# Properties predicted by machine learning for known or invented materials (not simulated directly)

Calculations on Ni5AgSbS2 in I-4m2 with ML-DFT (r2SCAN) yield a volume of 14 Å³ per atom.